Compound; Symmetry; Case; Functional; Remark; (1+/0) CTL above the VBM [eV]
Ba3P2Te6; R-3c, rhombohedral; vacancy on the phosphorus sublattice; ML-HSE06 hybrid DFT; further charges may be stable; 0.83
ordered In0.5Al0.5As; P-4m2, tetragonal; cobalt incorporated on the aluminum sublattice; ML-r2SCAN+rVV10 with HSE06 band edges; further charges may be stable; 0.04
Lu3Ga5O12; Ia-3d; interstitial Ga; ML-DD-RSH-CAM; further charges may be stable; 6.68
Rh2ZnSe4; Fd-3m, cubic; nickel incorporated on the zinc sublattice; ML-HSE06 hybrid DFT; further charges may be stable; 0.06
Sr2CaBN3; R-3m; interstitial N; ML-DD-RSH-CAM; further charges may be stable; 1.19
Zn2SrO3; Immm, orthorhombic; gadolinium incorporated on the zinc sublattice; ML-r2SCAN with HSE06 band edges; "further charges may be stable; 4f levels left out"; 2.99
Ge (germanium); P63/mmc, hexagonal; palladium interstitial; ML-HSE06 hybrid DFT; further charges may be stable; 0.01
In6RuGe2O9; Fm-3m, cubic; oxygen self-interstitial; ML-r2SCAN with HSE06 band edges; further charges may be stable; 0.72
MgGeO3 (magnesium metagermanate); C2/c, monoclinic; fluorine incorporated on the oxygen sublattice; ML-HSE06 hybrid DFT; further charges may be stable; 3.85
BAsS4; I222; S vacancy; ML-DD-RSH-CAM; further charges may be stable; 0.67
Nb2Tl4S11; C2, monoclinic; hydrogen interstitial; ML-HSE06 hybrid DFT; further charges may be stable; 1.17
TaZnO3; P-1, triclinic; oxygen self-interstitial; ML-DD-RSH-CAM; further charges may be stable; 0.99
Ca2GeS4; Pnma, orthorhombic; sulfur self-interstitial; ML-HSE06 hybrid DFT; further charges may be stable; 0.76
ordered Cd0.5Zn0.5Se; Cm, monoclinic; indium incorporated on the cadmium sublattice; ML-HSE06 hybrid DFT; further charges may be stable; 1.85
PdSO3 (palladium(II) sulfite); C2/m, monoclinic; fluorine incorporated on the oxygen sublattice; ML-r2SCAN+rVV10 with HSE06 band edges; further charges may be stable; 1.10
SrBa2As4; Fdd2, orthorhombic; tellurium incorporated on the arsenic sublattice; ML-HSE06 hybrid DFT; further charges may be stable; 0.60
BeGeN2; Pna21, orthorhombic; silicon incorporated on the nitrogen sublattice; ML-HSE06 hybrid DFT; further charges may be stable; 1.90
MgBeO2; P3m1; Fe on Mg's site; ML-r2SCAN with HSE06 band edges; further charges may be stable; 3.38
ordered Mg0.75Zn0.25O; Pmmm, orthorhombic; nitrogen incorporated on the oxygen sublattice; ML-HSE06 hybrid DFT; further charges may be stable; 0.73
Sr2Co2O5; Cc; Co on Sr's site; ML-r2SCAN with HSE06 band edges; further charges may be stable; 1.20
Ca3GeO; Pm-3m, cubic; carbon incorporated on the oxygen sublattice; ML-r2SCAN with HSE06 band edges; further charges may be stable; 0.01
Ag2BaO2; I41/amd, tetragonal; hydrogen interstitial; ML-DD-RSH-CAM; further charges may be stable; 2.97
SnPtO4; I41md, tetragonal; carbon incorporated on the oxygen sublattice; ML-HSE06 hybrid DFT; further charges may be stable; 0.95
VTi2Li2N5; C2, monoclinic; vacancy on the nitrogen sublattice; ML-HSE06 hybrid DFT; further charges may be stable; 1.53